{"compound": "VCu19PtS4O10", "space_group": "P21/c", "method": "ML-r2SCAN+U", "vibrational free energy at 600 K [meV/atom]": -115}
{"compound": "La9Zn2Ni4Ag", "space_group": "P4/nmm", "method": "ML-DFT (r2SCAN)", "interband part of Im ε(ω) at a photon energy of 0.5 eV": 84}